formula & space group & functional & absorption cross section per unit volume of a small sphere in water from 700 to 1350 nm [μm²/μm³] \\
\hline
indium tin antimonide In$_{7}$Sn$_{2}$Sb$_{3}$ & P2/m & ML-r2SCAN+rVV10 & 2.08 \\
MgGa2Ag6Sn3 & Pmm2 & ML-r2SCAN & 2.31 \\
Sc2Pt4InSi3 & P-4m2 & ML-r2SCAN & 7.31 \\
LaZnSn$_{11}$Ru$_{6}$Au$_{4}$ & Immm & ML-r2SCAN & 4.32 \\
Sr$_{3}$Ag$_{2}$Mg$_{9}$ intermetallic & Immm & ML-r2SCAN & 3.08 \\
Sc2TaGa & P4/mmm & ML-r2SCAN & 5.08 \\
YHfGe$_{2}$Pt$_{5}$ & R3m & ML-r2SCAN & 4.94 \\
In3PdGa2 & Pbca & ML-r2SCAN & 2.24 \\
titanium vanadium copper silicide TiV$_{4}$Cu$_{4}$Si$_{4}$ & I4/m & ML-r2SCAN & 4.72 \\
Ba2FAl4Ti3 & P-4m2 & ML-r2SCAN & 5.14 \\
LaZr$_{2}$Pt$_{4}$ intermetallic & Immm & ML-r2SCAN & 6.11 \\
Sc$_{6}$Sb$_{7}$Rh$_{15}$S$_{26}$ & P$\bar{6}$m2 & ML-r2SCAN & 5.14 \\
Y$_{2}$Zn$_{3}$Ga$_{4}$Al intermetallic & P$\bar{4}$m2 & ML-r2SCAN & 4.32 \\
Ni2TiRh & P63/mmc & ML-r2SCAN & 2.53 \\
VFe$_{4}$Al intermetallic & F$\bar{4}$3m & ML-r2SCAN & 3.98 \\
indium titanium selenide InTiSe$_{2}$ & R$\bar{3}$m & ML-r2SCAN & 7.15 \\